Estimates, from a fitted model

Columns: ML-estimated direct gap [eV]; ML-estimated formation enthalpy [eV/atom]
Ge$_{0.28}$Sn$_{0.72}$O, 2.58 -1.49
Si$_{0.068}$Ge$_{0.916}$Sn$_{0.0128}$Cu$_{0.0032}$, 0.83 -0.01
Zr3Ag4Se7S, 1.14 -0.99
Al2Hf2O7, 5.78 -3.65
Cmcm BaYCuSe3, 2.19 -1.80
NbAu$_3$Se$_4$, 1.71 -0.34
Hg$_3$Te$_2$F$_2$, 2.49 -0.85
Sn$_{0.97}$Sb$_{0.03}$S$_2$, 2.62 -0.50
Eu$_2$Nb$_2$O$_7$, 1.97 -3.25
CsTmTe$_2$, 2.65 -1.57
Pnma Ba2ZnSe2.3Te0.7, 2.25 -1.77
F-43c K4SnSe4, 2.69 -1.19
Cs$_2$AgBiBr$_{2.38}$I$_{3.62}$, 2.20 -1.09
In0.23Sn0.77S, 1.48 -0.54
BaDyCuTe3, 1.39 -1.41
Mg$_2$Os$_2$S$_7$, 0.65 -0.78